Values estimated by a neural network for real and hypothetical materials:

[ML-r2SCAN with HSE06 band edges] Bi5O2NS4 (space group C2/m), S vacancy (remark: further charges may be stable): (+/0) defect level above the top of the valence band = 1.34 eV
[ML-r2SCAN+rVV10 with HSE06 band edges] Ga7AlAs8 (space group F-43m), interstitial As (remark: further charges may be stable): (+/0) defect level above the top of the valence band = 0.59 eV
[ML-DFT-HSE06] AgCu2PS4 (space group Pmn21), Pd_{Cu} (remark: further charges may be stable): (+/0) defect level above the top of the valence band = 0.44 eV
[ML-DFT-HSE06] Bi3SbTe6 (space group R-3m), F_{Te} (remark: further charges may be stable): (+/0) defect level above the top of the valence band = 0.65 eV
[ML-DD-RSH-CAM] C15H16N2O3S (space group P-1), V_{H} (remark: further charges may be stable): (+/0) defect level above the top of the valence band = 1.37 eV
[ML-DFT-HSE06] C3H4BSb2Cl3 (space group P-1), N on Cl's site (remark: further charges may be stable): (+/0) defect level above the top of the valence band = 0.40 eV
[ML-r2SCAN with HSE06 band edges] BeTl3Zn2N9O18 (space group R3), V_{O} (remark: further charges may be stable): (+/0) defect level above the top of the valence band = 1.52 eV
[ML-DFT-HSE06] TlGa7As8 (space group F-43m), As_{Ga} (remark: further charges may be stable): (+/0) defect level above the top of the valence band = 0.65 eV
[ML-DFT-HSE06] SrY4Si5O17 (space group R-3m), La_{Sr} (remark: further charges may be stable): (+/0) defect level above the top of the valence band = 5.75 eV
[ML-DD-RSH-CAM] In2GeTe4 (space group P3), In_{Ge} (remark: further charges may be stable): (+/0) defect level above the top of the valence band = 0.60 eV
[ML-r2SCAN+rVV10 with HSE06 band edges] K2GeSe3 (space group P-1), Sb on Ge's site (remark: further charges may be stable): (+/0) defect level above the top of the valence band = 1.17 eV
[ML-DFT-HSE06] Y3MoN5 (space group P63mc), Mo on Y's site (remark: further charges may be stable): (+/0) defect level above the top of the valence band = 1.71 eV
[ML-DD-RSH-CAM] BaC2P2 (space group Amm2), V_{P} (remark: further charges may be stable): (+/0) defect level above the top of the valence band = 1.24 eV
[ML-r2SCAN with HSE06 band edges] ordered K0.5Na0.5P3 (space group P1), C_{P} (remark: further charges may be stable): (+/0) defect level above the top of the valence band = 0.36 eV
[ML-r2SCAN with HSE06 band edges] HfS2 (space group Fd-3m), Fe on Hf's site (remark: further charges may be stable): (+/0) defect level above the top of the valence band = 0.38 eV
[ML-r2SCAN+rVV10 with HSE06 band edges] Na2Y2NpS6 (space group C2/m), Br_{S} (remark: further charges may be stable): (+/0) defect level above the top of the valence band = 2.27 eV
[ML-r2SCAN+rVV10 with HSE06 band edges] ZnIn4P4S (space group R3m), P vacancy (remark: further charges may be stable): (+/0) defect level above the top of the valence band = 0.94 eV
[ML-DFT-HSE06] ScAl3C3 (space group P63/mmc), Zr_{Sc} (remark: further charges may be stable): (+/0) defect level above the top of the valence band = 0.71 eV
[ML-DFT-HSE06] Fe12TiO20 (space group I23), Fe vacancy (remark: further charges may be stable): (+/0) defect level above the top of the valence band = 0.77 eV
[ML-DD-RSH-CAM] Ag2ZnSnS4 (space group I-4), Al on Zn's site (remark: further charges may be stable): (+/0) defect level above the top of the valence band = 2.08 eV
[ML-r2SCAN+rVV10 with HSE06 band edges] ordered MnSe0.2S0.8 (space group R3m), S_{i} (remark: further charges may be stable): (+/0) defect level above the top of the valence band = 0.35 eV
[ML-DFT-HSE06] Mg3TeO6 (space group R-3), Sb on Te's site (remark: further charges may be stable): (+/0) defect level above the top of the valence band = 0.34 eV
[ML-r2SCAN with HSE06 band edges] AgGaO2 (space group R-3m), Y on Ag's site (remark: further charges may be stable): (+/0) defect level above the top of the valence band = 1.95 eV
[ML-DFT-HSE06] AgGaS2 (space group I-42d), Tm on Ag's site (remark: further charges may be stable; 4f levels left out): (+/0) defect level above the top of the valence band = 2.11 eV